Estimates from a network trained on simulations for materials that may not exist.

ML-r2SCAN with HSE06 band edges run on orthorhombic BaGa4O7 (Pmn21), K_Ba defect (remark: further charges may be stable) finished: transition level above valence band (0/-1) = 1.39 eV
ML-hybrid DFT (HSE06) run on amorphous Si96La4 oxynitride with 20% N (remark: a learned potential made the glass) finished: estimated gap with tail states = 4.72 eV
ML-DFT (r2SCAN) run on FeTiZrB glass (atomic ratio Fe:Ti:Zr:B = 54:14:6:26) (remark: a learned potential made the glass) finished: density = 6.60 g/cm³
ML-r2SCAN+rVV10 run on triclinic BiCl9INb3Se5 (P1) finished: formation energy = -1.16 eV per atom
ML-DFT (r2SCAN) run on tetragonal MnPd2Ti (102) (P4/mmm) finished: work function = 4.39 eV
ML-DFT (r2SCAN) run on orthorhombic As6Ca5Ge2 (Pbam) finished: formation energy = -1.00 eV per atom
ML-r2SCAN+U and HSE06 run on Ba4ZnNi2O9 (P-1) finished: static dielectric constant = 17.5
ML-DFT (r2SCAN) run on LaTaOF6 (P21) finished: static dielectric constant = 9.5
ML-DFT (r2SCAN) run on Nb6OsAu (Pm-3), (201) surface finished: surface energy = 2.69 J/m²
ML-r2SCAN+U and HSE06 run on rhombohedral F6MnTc (R-3) finished: electronic permittivity = 2.48
ML-r2SCAN+rVV10 with HSE06 band edges run on R-3m Sb2Te3(0001) on C2/c BiVO4(110) finished: valence offset (film less substrate) = 1.78 eV
ML-r2SCAN+rVV10 with HSE06 band edges run on Pa-3 MgSe2 (110)/P63/mmc MoTe2 (0001) heterostructure finished: valence offset (film less substrate) = -0.54 eV
ML-DFT (r2SCAN) run on film of largely disordered Tl3Ni on Al2O3, interfacial oxygen 2 nm⁻² (remark: a learned potential made the glass; this method failed a lab check) finished: effective work function = 4.30 eV
ML-hybrid DFT (HSE06) run on amorphous As88Sr12 oxynitride with 16% N (remark: a learned potential made the glass) finished: estimated gap with tail states = 3.59 eV
ML-DFT (r2SCAN) run on hexagonal FeMnSc3Se7 (P63) (remark: without LO-TO splitting) finished: highest zone-center phonon = 291 cm⁻¹
ML-r2SCAN+U run on monoclinic AgLuO8S2 (C2/m) finished: bulk modulus = 44.2 GPa